Machine-learning estimates for materials that may not exist (not simulated directly)

At the ML-DFT-r2SCAN level, Mg9Ca2Ba (space group R-3m, rhombohedral) (remark: probably metallic, and in good metals electrons carry most of the heat) shows a theoretical minimum κ_L of 0.671 W/m-K. At the ML-DFT-r2SCAN level, Y2Zn2Ba3 (space group C2/m, monoclinic) shows a spectral extent of optical hyperbolicity of 0.000 eV. According to ML-r²SCANh, Mn4Ta2O9 (space group Cm, monoclinic) has an estimated smallest direct gap of 3.39 eV. At the ML-DFT-r2SCAN level, Ga4Ag3PtBa2 (space group P-4m2, tetragonal) shows a spin-orbit-corrected cohesive energy E_coh of 3.30 eV atom⁻¹. At the ML-r²SCAN + SOC level, KAlUO10Nb2 (space group P-1, triclinic) shows a coefficient α of the linear-in-k spin splitting in the conduction band of 0.0000 eV Å. At the ML-DFT-r2SCAN level, VNb4C5 (space group Immm) shows a universal anisotropy factor A_U of 0.149. At the ML-DFT-r2SCAN level, Zn2BaO3 (space group Cmmm, orthorhombic) shows an electron density-of-states effective mass of 0.30 mₑ. At the ML-DFT-r2SCAN level, La3Ge7Si4 (space group C2/m, monoclinic) shows a L* value of 80.6.